Surrogate-model predictions

Compound  Theory  Remark  Ideal work of separation [J/m^2]
Cu(001) on SnO2-ended BaSnO3(001) (cubic perovskite structure)  surrogate r²SCAN+rVV10  this method failed a lab check: a work of adhesion's change between two substrates  1.66
Mo<sub>5</sub>Si<sub>3</sub>(101) with an Y(0001) overlayer  surrogate r²SCAN+rVV10  this method has passed no lab check, and failed one on pairs that react  3.55